Formula & Symmetry & Theory & Predicted E$_{g}$ [eV] \\
\hline
TlGa$_{5}$Te$_{8}$ & P2 & ML-hybrid DFT (HSE06) & 1.28 \\
AlGaSiS & I$\bar{4}$2d & ML-hybrid DFT (HSE06) & 1.76 \\
Y$_{5}$Al$_{3}$Po$_{12}$ & Ia$\bar{3}$d & ML-hybrid DFT (HSE06) & 0.96 \\
Rb$_{4}$Se$_{3}$SO$_{16}$ & C2/c & ML-hybrid DFT (HSE06) & 5.61 \\
ordered K$_{0.25}$Na$_{1.75}$PdS$_{2}$ & C2 & ML-GW (G0W0 from r2SCAN) & 2.28 \\
ordered Mg$_{0.25}$Zn$_{0.5}$Hg$_{0.25}$ZrO$_{3}$ & R32 & ML-hybrid DFT (HSE06) & 3.60 \\
MgAs$_{2}$O$_{6}$ & Pbca & ML-hybrid DFT (HSE06) & 4.36 \\
NaBaGdWO₆ & F-43m, no. 216 & ML-hybrid DFT (HSE06) & 3.92 \\
K$_{2}$CaYbBi$_{2}$ & P$\bar{4}$3m & ML-G0W0 with spin-orbit coupling & 1.00 \\
Ca$_{4}$LaFe$_{7}$Sn$_{4}$O$_{24}$ & P$\bar{1}$ & ML-hybrid DFT (HSE06) & 3.38 \\
C$_{10}$H$_{7}$N$_{3}$ & P$\bar{1}$ & ML-hybrid DFT (HSE06) & 3.17 \\
N$_{4}$O$_{2}$S$_{4}$ & P2$_{1}$/c & ML-GW (G0W0 from r2SCAN) & 3.88 \\